# Properties predicted by machine learning for known or invented materials

Compound  Space group  Theory  Electronic dielectric constant
K2Pb3ThF12  P-6  ML-HSE  2.76
monoclinic Cr1 O9 Sn2 Sr3  P2₁  ML-HSE  4.38
rhombohedral Ce2 Sn3 Te6  R3̄m  ML-r2SCAN and r2SCAN+rVV10  16.5
Na2BaW2O8  R-3  ML-r²SCAN  2.90